Within ML-DFT-r2SCAN, YTaO4 (Pnc2) (300 K) is found to have an isotopically pure lattice thermal conductivity of 6.8 W/(m·K). NiS2 (Pa-3) (300 K) was studied in ML-DFT-r2SCAN, where its isotopically pure lattice thermal conductivity equals 13.9 W/(m·K). Within ML-r²SCAN+rVV10, In2TeS4 (I4/m) (temperature: 300) is found to have an isotopically pure average lattice thermal conductivity at 300 K (r2SCAN, BTE) of 4.3 W/(m·K). Within ML-DFT-r2SCAN, Li10ZnP4 (P-43m) (at 300 K) is found to have an isotopically pure lattice thermal conductivity of 2.88 W/(m·K). Within ML-DFT-r2SCAN, Ba2NdBiO6 (C2/m) (at 300 K) is found to have an isotopically pure lattice thermal conductivity of 1.46 W/(m·K). NaSrP (P-62m) (at 300 K) was studied in ML-r²SCAN+rVV10, where its isotopically pure lattice thermal conductivity equals 3.3 W/(m·K). Within ML-r²SCAN+U, monoclinic Sm2Ti2O7 (300 K) is found to have an isotopically pure lattice thermal conductivity of 2.65 W/(m·K). GaSc3N4 (P63mc) (temperature: 300) was studied in ML-DFT-r2SCAN, where its isotopically pure average lattice thermal conductivity at 300 K (r2SCAN, BTE) equals 27.6 W/(m·K). Within ML-r²SCAN+rVV10, CaZn2P2 (P42/nmc) (temperature: 300) is found to have an isotopically pure average lattice thermal conductivity at 300 K (r2SCAN, BTE) of 5.2 W/(m·K). Within ML-DFT-r2SCAN, TiV3GeO7F7 (Cm) (300 K) is found to have an isotopically pure lattice thermal conductivity of 3.3 W/(m·K). arsenopyrite-type RuSbS (300 K) was studied in ML-DFT-r2SCAN, where its isotopically pure lattice thermal conductivity equals 23.2 W/(m·K). C14H14N2O4Zn (P-1) (at 300 K) was studied in ML-r²SCAN+rVV10, where its isotopically pure lattice thermal conductivity equals 1.76 W/(m·K). Na2PdF2 (P-3m1) (300 K) was studied in ML-DFT-r2SCAN, where its isotopically pure lattice thermal conductivity equals 2.97 W/(m·K). K2NiF6 (P-3m1) (temperature: 300) was studied in ML-DFT-r2SCAN, where its isotopically pure average lattice thermal conductivity at 300 K (r2SCAN, BTE) equals 1.16 W/(m·K). SrLiVO4 (C2/m) (300 K) was studied in ML-r²SCAN+U, where its isotopically pure lattice thermal conductivity equals 2.35 W/(m·K). Li9Co2Cu3O6 (P3m1) (300 K) was studied in ML-DFT-r2SCAN, where its isotopically pure lattice thermal conductivity equals 4.3 W/(m·K). SnOS (Pmm2) (300 K) was studied in ML-r²SCAN+rVV10, where its isotopically pure lattice thermal conductivity equals 18.3 W/(m·K). Within ML-r²SCAN+rVV10, ordered ZnSe0.75S0.25 (R3m) (300 K) is found to have an isotopically pure lattice thermal conductivity of 16.5 W/(m·K). Within ML-DFT-r2SCAN, MgZn4HgSe5S (Cc) is found to have an isotopically pure average lattice thermal conductivity at 300 K (r2SCAN, BTE) of 2.60 W/(m·K). Within ML-DFT-r2SCAN, ordered CaZr0.25Ti0.75GeO5 (P-1) (300 K) is found to have an isotopically pure lattice thermal conductivity of 2.76 W/(m·K). BAlSe2 (Cm) (300 K) was studied in ML-r²SCAN+rVV10, where its isotopically pure lattice thermal conductivity equals 29.8 W/(m·K). LaSc2N3 (R3m) (300 K) was studied in ML-DFT-r2SCAN, where its isotopically pure lattice thermal conductivity equals 5.2 W/(m·K). CaMo3F20 (P-1) (300 K) was studied in ML-r²SCAN+U+rVV10, where its isotopically pure lattice thermal conductivity equals 0.61 W/(m·K). MnVF4 (P21/c) (300 K) was studied in ML-r²SCAN+U, where its isotopically pure lattice thermal conductivity equals 7.0 W/(m·K). Be8Zn4S3O9 (Cc) was studied in ML-DFT-r2SCAN, where its isotopically pure average lattice thermal conductivity at 300 K (r2SCAN, BTE) equals 20.5 W/(m·K). Within ML-DFT-r2SCAN, Ca2ZnSb2 (P21/c) (300 K) is found to have an isotopically pure lattice thermal conductivity of 1.25 W/(m·K). Within ML-DFT-r2SCAN, ZnSc2F8 (P-421m) (300 K) is found to have an isotopically pure lattice thermal conductivity of 3.4 W/(m·K). TiZrS6 (Pm) was studied in ML-r²SCAN+rVV10, where its isotopically pure average lattice thermal conductivity at 300 K (r2SCAN, BTE) equals 8.1 W/(m·K). RbTlO2 (I422) was studied in ML-r²SCAN+rVV10, where its isotopically pure average lattice thermal conductivity at 300 K (r2SCAN, BTE) equals 2.22 W/(m·K). Zr2FeNiSb2 (I-42d) (at 300 K) was studied in ML-DFT-r2SCAN, where its isotopically pure lattice thermal conductivity equals 15.7 W/(m·K). Within ML-r²SCAN+rVV10, Mo2WSe5S (C2/m) (temperature: 300) is found to have an isotopically pure average lattice thermal conductivity at 300 K (r2SCAN, BTE) of 34 W/(m·K). Within ML-r²SCAN+rVV10, Cs29LuPo2H21Au7 (I-4) (temperature: 300) is found to have an isotopically pure average lattice thermal conductivity at 300 K (r2SCAN, BTE) of 0.37 W/(m·K).